Surrogate-model predictions

[estimated HSE06 hybrid DFT] wurtzite BeO, substitutional silicon impurity at the beryllium site neighboring a substitutional silicon impurity at the beryllium site (remark: shallow levels aren't counted): (+2/+4) level relative to the valence band maximum = 4.74 eV
[ML-predicted HSE06 hybrid DFT] corundum (Al2O3), substitutional scandium impurity at the aluminum site neighboring a substitutional phosphorus impurity at the aluminum site: binding energy for neutral pair from neutral constituents (energy released on pairing) = 0.56 eV
[ML-HSE06 hybrid DFT] MgO, oxygen vacancy neighboring a substitutional tin impurity at the magnesium site (remark: shallow levels aren't counted): (+2/+3) level relative to the valence band maximum = 1.43 eV
[ML-predicted HSE06 hybrid DFT] GaN, substitutional rhenium impurity at the gallium site neighboring a substitutional aluminum impurity at the gallium site (remark: shallow levels aren't counted): (0/+1) level relative to the valence band maximum = 2.53 eV
[estimated HSE06 hybrid DFT] zinc-blende GaAs (F-43m), I on As's site next to Li on Ga's site: binding energy for I_As^+2 + Li_Ga^-2 → (I_As–Li_Ga)^0 (energy released on pairing) = 1.73 eV
[estimated HSE06 hybrid DFT] diamond (C), cobalt interstitial defect neighboring an antimony substitutional: binding energy for Sb_C^+1 + Co_i^0 → (Sb_C–Co_i)^+1 (energy released on pairing) = 0.14 eV
[surrogate HSE06 hybrid DFT] AlAs, substitutional hafnium impurity at the aluminum site neighboring a substitutional germanium impurity at the aluminum site: binding energy for neutral pair from neutral constituents (energy released on pairing) = 0.17 eV
[ML-estimated HSE06 hybrid DFT] bixbyite In2O3 (Ia-3), Ca on In's site next to Ti on In's site (remark: shallow levels aren't counted): (0/+1) level relative to the valence band maximum = 0.37 eV
[surrogate HSE06 hybrid DFT] InP, substitutional gallium impurity at the indium site neighboring a substitutional beryllium impurity at the indium site: binding energy for p-type limit, EF = Ev (energy released on pairing) = -0.06 eV
[ML-HSE06 hybrid DFT] α-quartz SiO2, sodium interstitial defect neighboring a copper interstitial defect: binding energy for neutral pair from neutral constituents (energy released on pairing) = 3.96 eV
[estimated HSE06 hybrid DFT] monoclinic HfO2 (P21/c), Ba on Hf's site next to interstitial O: binding energy for EF = Ev + Eg/2 (energy released on pairing) = 0.25 eV
[ML-estimated HSE06 hybrid DFT] alpha-SnO, vanadium interstitial defect neighboring a substitutional indium impurity at the tin site: binding energy for In_Sn^-1 + vanadium_i^+3 → (In_Sn–vanadium_i)^+2 (energy released on pairing) = 0.94 eV
[surrogate HSE06 hybrid DFT] wurtzite AlN (P63mc), Nb on Al's site next to Zr on Al's site (remark: shallow levels aren't counted): (-2/-1) level relative to the valence band maximum = 5.45 eV
[ML-predicted HSE06 hybrid DFT] 4H-SiC (P63mc), Ga on Si's site next to Na on C's site (remark: shallow levels aren't counted): (-2/-1) level's depth below the conduction band minimum = 0.99 eV
[estimated HSE06 hybrid DFT] Si (Fd-3m), Fe migration by the interstitial mechanism, diamond-cubic, charge +2: migration barrier = 0.84 eV
[surrogate HSE06 hybrid DFT] monoclinic ZrO2 (P21/c), Ag on Zr's site next to N on O's site (remark: shallow levels aren't counted): (-4/-2) level relative to the valence band maximum = 2.81 eV
[estimated HSE06 hybrid DFT] monoclinic InGaZnO4 (P2/m), substitutional yttrium impurity at the zinc site neighboring a substitutional potassium impurity at the indium site, compositionally ordered alloy: binding energy for n-type limit, EF = Ec (energy released on pairing) = 0.6 eV
[ML-predicted HSE06 hybrid DFT] A-type La2O3, substitutional tungsten impurity at the lanthanum site neighboring a substitutional strontium impurity at the lanthanum site: binding energy for Sr_La^-1 + W_La^+2 → (Sr_La–W_La)^+1 (energy released on pairing) = 0.43 eV
[surrogate HSE06 hybrid DFT] Sc2O3 (Ia-3), Ta migration by the vacancy mechanism, bixbyite, on Sc's site, paired with a vacancy of Sc, charge -1: migration barrier = 3.15 eV
[ML-HSE06 hybrid DFT] monoclinic Ga2O3, substitutional tungsten impurity at the gallium site neighboring a substitutional molybdenum impurity at the gallium site: binding energy for Mo_Ga^+1 + W_Ga^+1 → (Mo_Ga–W_Ga)^+2 (energy released on pairing) = -0.35 eV
[surrogate HSE06 hybrid DFT] zinc blende BN, substitutional silicon impurity at the boron site neighboring a substitutional carbon impurity at the boron site: binding energy for C_B^-1 + Si_B^-1 → (C_B–Si_B)^-2 (energy released on pairing) = 1.31 eV
[ML-HSE06 hybrid DFT] beta-Si3N4 (P63/m), La on Si's site next to a vacancy of N: binding energy for La_Si^-1 + V_N^-1 → (La_Si–V_N)^-2 (energy released on pairing) = 1.78 eV
[ML-predicted r2SCAN meta-GGA] orthorhombic YF3 (Pnma), interstitial bromine diffusion, orthorhombic, q=+3: migration barrier = 1.62 eV
[surrogate r2SCAN meta-GGA] HfSiO4 (I41/amd), Te migration by the interstitial mechanism, zircon-type, charge 0: migration barrier = 0.34 eV